Estimates, from a fitted model

# ML-estimated lattice constant a [Å]; ML-estimated highest phonon frequency [cm-1]
Ba4 Fe2 O1 (I4/mmm, no. 139): 8.68 309
Al1 C4 Li1 P4 (P-43m, no. 215): 7.05 1692
Ba2 Cr1 O6 Ta1 (I4/m, no. 87): 6.72 788
La1 P2 Pt2 (I4/mmm, no. 139): 4.211 386
Cs3 F12 Fe2 K3 (Ia-3d, no. 230): 10.04 506
Be3As0.8P1.2 (P4_2/nmc, no. 137): 4.990 661
Sc0.35Ti0.65Al3 (Pm-3m, no. 221): 4.035 353
Ba3 O12 Sc2 Ti3 (Ia-3d, no. 230): 9.40 793
Bi1 Ge1 Mn2 Nd1 (I4/mmm, no. 139): 4.444 248
Al1 B2 Rh5 Sn2 (P4/mbm, no. 127): 8.56 597
Li0.99Na0.01Ni0.25Cu0.25Mn1.5O4 (Fd-3m, no. 227): 9.04 670
Au1.003Y0.177Mn0.83As0.99 (P4/nmm, no. 129): 5.107 226
Mg1 Ru1 Yb4 (F-43m, no. 216): 12.61 214
elpasolite Cs2KFeF6: 9.31 494
Au1 Er1 Pt1 (P-62m, no. 189): 5.913 175
Al3 Cd1 Sr2 (P6_3/mmc, no. 194): 6.031 286
Ca2 N1 Pb1 (P6_3/mmc, no. 194): 3.911 465
Br2 Ca1 Ce1 (R-3m, no. 166): 4.636 187
Nb1 O6 Sc1 Zn2 (R3, no. 146): 5.219 770
Bi2 F6 O12 Sn1 (P-3, no. 147): 9.12 1049
K1.3Cs0.7PbS2O8 (R-3m, no. 166): 5.731 1128
In3 Li1 S5 (R32, no. 155): 8.49 382
Ni2 O4 Pt1 (Fd-3m, no. 227): 8.18 666
Br2 C1 Sc2 (P-3m1, no. 164): 3.543 588
Li1 Sb2 Sm1 (P4/nmm, no. 129): 4.309 260
Fe2 Mn1 Sb1 (Fm-3m, no. 225): 6.002 245
Li2TiGe3O9 (P-3c1): 6.77 878
Ag3 Bi2 Er1 (P-3m1, no. 164): 4.987 149
Cu0.91Al1.09Se1.9 (I-42d, no. 122): 5.586 376
Rb4ZnAs2 (R-3m): 5.946 301
B5 Bi2 F21 (P4_12_12, no. 92): 7.47 1023
Mo1 Pt1 Re1 (P6_3/mmc, no. 194): 3.173 225